Machine-learning estimates, not calculations

Formula & Space group & System & Theory & Remark & Result \\
\hline
germanium & - & Sb on Ge's site next to interstitial Cu & ML-HSE06 & - & binding energy of the complex formed via Sb_Ge(+1) + Cu_i(+1) → Sb_Ge–Cu_i(+2) -0.32 eV \\
hexagonal BN & - & C on N's site next to Zn on B's site & ML-predicted HSE06 & - & neutral complex dissociation energy 0.88 eV \\
α-Al2O3 & R-3c & Sn at a site normally held by Al paired with the H interstitial at nearest-neighbour distance & ML-estimated HSE06 & shallow levels aren't counted & +2/0 thermodynamic level below the CBM 3.66 eV \\
Si3N4 & P63/m & migration of interstitial silver, β-phase, charge +2 & estimated r2SCAN & - & migration enthalpy 0.14 eV \\
monoclinic HfO2 & P21/c & substitutional nitrogen on the oxygen sublattice next to a vacancy on the oxygen site & ML-predicted HSE06 & shallow levels aren't counted & ε(+6/+4) measured down from the conduction band edge 4.79 eV \\
zinc-blende GaAs & - & Zn occupying one Ga site adjacent to an interstitial Mn atom & ML-estimated HSE06 & - & charge-neutral pair binding energy 1.4 eV \\
diamond & - & complex of a potassium atom at an interstitial site and a Li_i interstitial & estimated HSE06 & - & charge-neutral pair binding energy 2.9 eV \\
β-Ga2O3 & - & complex of a tin atom occupying a gallium site and interstitial chlorine & ML-predicted HSE06 & - & energy released by the reaction Sn_Ga(+1) + Cl_i(0) → Sn_Ga–Cl_i(+1) -0.04 eV \\
4H-SiC & P63mc & As_Si-In_Si complex & ML-estimated HSE06 & - & binding energy (positive if they attract) (As_Si(+1) + In_Si(0) → As_Si–In_Si(+1)) 0.08 eV \\
TiO2 & I41/amd & Fe on Ti moving with a neighbouring V_Ti [0], anatase & ML-estimated r2SCAN & - & activation energy for migration 2.56 eV \\
alpha-quartz GeO2 & P3121 & Li on Ge's site next to interstitial C & ML-estimated HSE06 & - & binding energy of the complex formed via Li_Ge(-3) + C_i(+1) → Li_Ge–C_i(-2) 4.01 eV \\
CaF2 & Fm-3m & K_i interstitial beside sodium replacing a calcium atom & ML-estimated HSE06 & shallow levels aren't counted & transition level above valence band (+1/0) 0.78 eV \\
LaAlO3 & R-3c & Pd_int, q = +2, rhombohedral & surrogate r2SCAN & - & kinetic barrier to long-range diffusion 1.69 eV \\
orthorhombic YF3 & - & Pt_i(+2) & ML-r2SCAN & - & migration barrier 1.94 eV \\
hafnon, HfSiO4 & - & Na on Hf's site next to Zr on Hf's site & estimated HSE06 & - & stabilization energy of the pair in Na_Hf(-3) + Zr_Hf(0) → Na_Hf–Zr_Hf(-3) 0.07 eV \\
wurtzite GaN & - & Sc replacing a Ga atom next to Zr replacing a Ga atom & estimated HSE06 & - & binding energy (positive if they attract) (between neutral defects) 0.09 eV \\
tungstenite (WS2) & P63/mmc & interstitial Cu atom next to a single O atom replacing S & ML-HSE06 & - & binding energy in the neutral charge state 0.18 eV \\
bixbyite In2O3 & Ia-3 & Hf on In's site next to W on In's site & estimated HSE06 & shallow levels aren't counted & E(+4/+3) − E_VBM 2.22 eV \\
InGaZnO4 & P2/m & Sb in place of one In atom paired with an extra, interstitial H atom, an ordered alloy & ML-predicted HSE06 & - & defect-pair binding energy for Sb_In(+2) + H_i(+1) + 2 e⁻ → Sb_In–H_i(+1) -0.52 eV \\
rutile SnO2 & - & C_Sn-Ga_Sn pair & surrogate HSE06 & shallow levels aren't counted & transition level above valence band (0/-1) 1.28 eV \\
m-ZrO2 & - & Y on Zr's site next to interstitial O & estimated HSE06 & - & binding energy of the -3 complex -0.06 eV \\
zinc-blende CdTe & - & Cl on Te's site next to interstitial Mn & surrogate HSE06 & shallow levels aren't counted & E(+2/+1) − E_VBM 0.93 eV \\
Al & - & As_Al with a neighbouring V_Al, fcc & estimated r2SCAN & - & kinetic barrier to long-range diffusion 0.9 eV \\
α-quartz SiO2 & P3221 & nearest-neighbour pair of the Cu interstitial and a vacant Si site & ML-HSE06 & - & binding energy of the pair in charge state 0 4.48 eV \\